# Surrogate-model predictions for materials that may not exist (not calculations)

When La3RuSe2 [No. 139] is calculated with ML-r2SCAN+rVV10, the perceptual lightness L* is 65.4.
When KCu(CO3)Cl [Pmc21] is calculated with ML-r²SCAN, the C33 is 60 GPa.
When Sc4Al9Co3Cu5 [No. 5] is calculated with ML-r²SCAN, the solar energy absorption of an opaque layer is 41.7 %.
When La3Pt4Fe7 [C2/m] is calculated with ML-r²SCAN, the imaginary part of the interband dielectric function at 1 eV is 41.0.
When Sr2Ti2In2O9 [No. 2] is calculated with ML-r²SCAN, the highest LO frequency of the IR-active modes is 866 cm-1.
We ran ML-r2SCAN+U on As10OF19 [No. 38] and found that its density of states effective mass of holes is 3.71 m_e.
When Y3IrO [No. 166] is calculated with ML-r²SCAN, the optical reflectivity R at 450 nm is 37.1 %.
We ran ML-r2SCAN with HSE06's shift on amorphous lutetium scandium silicon oxynitride (Sc/(Lu+Sc+Si) = 0.25, Si/(Lu+Sc+Si) = 0.09, N/(N+O) = 0.5) (remark: a learned potential made the glass; this method failed a lab check) and found that its real part of the refractive index at 633 nm is 2.326.